Machine-learning estimates, not calculations

cubic TmAu(100) with a cubic holmium monotelluride (100) overlayer | estimated r2SCAN+rVV10 | interface separation energy 1.68 J/m²
R-3m B13C2(0001) on Fddd TiGe2(010) | estimated r2SCAN+rVV10 | interface separation energy 2.7 J/m²